Estimated by a model fitted to DFT

## CuInSe₂(101) on a NaCl(100) substrate
ML-r2SCAN+rVV10 results
work of separation W_sep: 0.19 J/m^2

## TeO₂(100) on a ThS₂(011) substrate
ML-r2SCAN+rVV10 results
work of separation W_sep: 0.94 J/m^2

## TaAs(101) on a NaBr(100) substrate
ML-r2SCAN+rVV10 results
remark: this method failed a lab check: work of separation
work of separation W_sep: 0.3 J/m^2

## ScS(100) on a Zr(10-10) substrate
ML-r2SCAN+rVV10 results
work of separation W_sep: 1.92 J/m^2

## Im-3m Ta(110) on P63/mmc AuSn(0001)
ML-r2SCAN+rVV10 results
work of separation W_sep: 3.49 J/m^2

## I4/mcm W2B(101) on Im-3m Mo(110)
ML-r2SCAN+rVV10 results
work of separation W_sep: 5.43 J/m^2

## I4/mmm Pt2Si(101) on I4/mmm Dy2O2Te(102)
ML-r2SCAN+rVV10 results
remark: this method failed a lab check: work of separation
work of separation W_sep: 1.23 J/m^2

## Sc₂Se₃(001) on an AlGaAs₂(100) [zincblende (110)] substrate
ML-r2SCAN+rVV10 results
work of separation W_sep: 1.22 J/m^2

## Mg(10-10) on a ScAs(100) substrate
ML-r2SCAN+rVV10 results
work of separation W_sep: 1.12 J/m^2

## ZnSnAs₂(110) on a ScF₃(110) substrate
ML-r2SCAN+rVV10 results
work of separation W_sep: 0.75 J/m^2

## Zr₂Si(001) on a Ge(100) substrate
ML-r2SCAN+rVV10 results
remark: this method failed a lab check: work of separation
work of separation W_sep: 2.96 J/m^2

## P4/mmm CuAu(110) on C2 BaTi2O5(10-1)
ML-r2SCAN+rVV10 results
remark: this method failed a lab check: work of separation
work of separation W_sep: 1.14 J/m^2

## TiAl(110) on a Sm₂O₂S(0001) substrate
ML-r2SCAN+rVV10 results
remark: this method failed a lab check: work of separation
work of separation W_sep: 1.58 J/m^2

## RbDyO₂(0001) on an YN(100) substrate
ML-r2SCAN+rVV10 results
work of separation W_sep: 0.23 J/m^2

## TaON(111) on a Ba₂In₂O₅(100) substrate
ML-r2SCAN+rVV10 results
work of separation W_sep: 1.79 J/m^2

## cubic LaAlO₃(100) on an AlP(100) substrate
ML-r2SCAN+rVV10 results
work of separation W_sep: 2.06 J/m^2

## HfO₂(001) [Pbca] on a CaO(100) substrate
ML-r2SCAN+rVV10 results
work of separation W_sep: 1.44 J/m^2

## LaCu₂(0001) on a Ga(100) substrate
ML-r2SCAN+rVV10 results
work of separation W_sep: 2.51 J/m^2

## Co₂MnSn(100) on an AgAlO₂(10-10) substrate
ML-r2SCAN+rVV10 results
remark: this method failed a lab check: work of separation
work of separation W_sep: 2.13 J/m^2

## C49-type TiSi₂(001)–CoAl(110) interface
ML-r2SCAN+rVV10 results
remark: this method has passed no lab check, and failed one on pairs that react
work of separation W_sep: 3.44 J/m^2

## Immm Sr2PdO3(001) on Fm-3m ZrO2(110)
ML-r2SCAN+rVV10 results
work of separation W_sep: 1.79 J/m^2

## PrPt₂(110) on a CsBr(110) substrate
ML-r2SCAN+rVV10 results
remark: this method failed a lab check: work of separation
work of separation W_sep: 0.7 J/m^2

## Si₃Ge(112) [diamond structure (110)] on a CdTe(110) substrate
ML-r2SCAN+rVV10 results
work of separation W_sep: 0.99 J/m^2

## TiW(110) [bcc (110)] on a TiB₂(10-12) substrate
ML-r2SCAN+rVV10 results
work of separation W_sep: 4.88 J/m^2